Surrogate-model predictions

## tetragonal SrTiO3, first-neighbour pair formed by a single S atom replacing O and one Al atom in place of a host Sr atom
surrogate HSE06 results
binding energy (Fermi level at the host's own trapped hole's level): 0.96 eV

## 4H-SiC, Te_Si-Ti_Si complex
estimated HSE06 results
binding energy with the Fermi level at mid-gap: 0.11 eV

## β-Si3N4, S at a N site paired with a Mn_i interstitial
ML-predicted HSE06 results
energy lowering upon pairing, S_N(-1) + Mn_i(0) → S_N–Mn_i(-1): 1.11 eV

## diamond cubic Si in Fd-3m, Mg substituting for Si and Fe at an interstitial site side by side
ML-predicted HSE06 results
remark: shallow levels aren't counted
position of the +1/0 level above the VBM: 0.23 eV

## InGaZnO4 in P2/m, single Lu atom replacing In directly beside an extra F atom between lattice sites, an ordered alloy
estimated HSE06 results
energy released by the reaction Lu_In(0) + F_i(0) → Lu_In–F_i(0): 0.47 eV

## bixbyite In2O3, N atom at an interstitial site beside Zr replacing an In atom
estimated HSE06 results
binding energy with pair and constituents neutral: 1.36 eV

## rock-salt MgO, Fe in interstitial configuration in the +1 charge state
estimated r2SCAN results
migration barrier: 0.27 eV

## Cu2O in Pn-3m, interstitial Ge with charge +2, cuprite
surrogate HSE06 results
long-range migration barrier: 0.66 eV

## zinc-blende GaSb, Zr substituting for Ga as a nearest neighbour of La at a site normally held by Ga
surrogate HSE06 results
pair binding energy for a Fermi level at the valence band's top: 0.03 eV

## diamond-cubic Ge in Fd-3m, P on the Ge sublattice and a single N interstitial on neighbouring sites
estimated HSE06 results
binding energy of the 0 complex: 0.91 eV

## alpha-quartz SiO2 in P3221, F_i interstitial next to an O_i interstitial
ML-HSE06 results
binding energy of the complex formed via F_i(0) + O_i(0) → F_i–O_i(0): 1.91 eV

## 2H-MoS2 in P63/mmc, nearest-neighbour pair of Ge at a site normally held by Mo and the Se-on-S substitution
ML-predicted HSE06 results
charge-neutral pair binding energy: -0.05 eV

## monoclinic HfO2 in P21/c, diffusion of interstitial vanadium, 2+ charge state
ML-estimated DFT (r2SCAN) results
migration barrier: 2.87 eV

## HfZrO4 in Pc, Ba on the Hf site next to Sc replacing a Hf atom, an ordered alloy
ML-estimated HSE06 results
binding energy with the Fermi level at mid-gap: -0.19 eV

## bixbyite Sc2O3, first-neighbour pair formed by an extra H atom between lattice sites and Fe occupying one Sc site
ML-estimated HSE06 results
remark: shallow levels aren't counted
transition level above valence band (+3/+2): 0.15 eV

## ZnTe in F-43m, Pt migration by the interstitial mechanism, zinc-blende, charge +2
ML-predicted HSE06 results
kinetic barrier to long-range diffusion: 0.84 eV

## monoclinic ZrO2 in P21/c, Ge in place of one Zr atom next to P on the Zr site
ML-estimated HSE06 results
binding energy (positive if they attract) (between neutral defects): 1.04 eV

## rutile GeO2 in P42/mnm, Si on O's site next to interstitial Cr
surrogate HSE06 results
fixed-charge binding energy for Si_O(0) + Cr_i(+2) → Si_O–Cr_i(+2): 1.7 eV

## Si2N2O in Cmc21, potassium replacing a silicon atom next to a Zr_Si substitution
ML-predicted HSE06 results
remark: shallow levels aren't counted
ε(0/-1) − E_V: 1.43 eV

## zinc-blende CdTe in F-43m, nearest-neighbor pair of a Cr interstitial and B replacing a Cd atom
estimated HSE06 results
stabilization energy of the pair in B_Cd(+1) + Cr_i(+2) → B_Cd–Cr_i(+3): -0.41 eV

## wurtzite AlN in P63mc, single Re atom replacing Al immediately neighbouring substitutional As on the N site
estimated HSE06 results
pair binding energy (As_N(0) + Re_Al(+1) → As_N–Re_Al(+1)): 0.84 eV

## zinc-blende ZnSe in F-43m, complex of Sn at a Zn site and a H_i interstitial
ML-HSE06 results
binding energy for E_F pinned at the conduction band's bottom: -0.12 eV

## Y3Al5O12 in Ia-3d, interstitial Sn diffusion, garnet, charge +2
estimated HSE06 results
rate-limiting migration barrier: 1.17 eV

## zinc-blende GaAs, complex of a vacancy on the Ga site and a Cr_i interstitial
ML-predicted HSE06 results
remark: shallow levels aren't counted
E(-1/-2) − E_VBM: 1.11 eV

## Al2O3 in R-3c, Sr on Al moving with a neighbouring V_Al with charge -4, corundum
ML-estimated r2SCAN results
activation energy for migration: 2.6 eV

## rhombohedral LaAlO3, W_int^+4
ML-HSE06 results
migration barrier: 2.48 eV

## zinc-blende InP in F-43m, Al on In's site next to interstitial Cl
surrogate HSE06 results
remark: shallow levels aren't counted
+1/-1 charge-state transition energy above the VBM: 0.89 eV

## fluorite CaF2, Na_Ca-Ti_Ca pair
surrogate HSE06 results
energy released by the reaction Na_Ca(0) + Ti_Ca(+2) → Na_Ca–Ti_Ca(+2): 0.4 eV

## wurtzite GaN, V_N-V_N pair
surrogate HSE06 results
binding energy of the 0 complex: 1.07 eV

## diamond (C), P_C-Fe_i complex
ML-predicted HSE06 results
reaction energy gain for P_C(+1) + Fe_i(0) → P_C–Fe_i(+1): 0.28 eV

## cubic Y2O3, As occupying one O site paired with a single As atom replacing Y at nearest-neighbour distance
surrogate HSE06 results
pair binding energy (As_O(-1) + As_Y(+2) → As_O–As_Y(+1)): 2.77 eV

## zinc-blende GaP, Ca_Ga-Cr_i pair
ML-HSE06 results
pair binding energy for a Fermi level at the valence band's top: 1.08 eV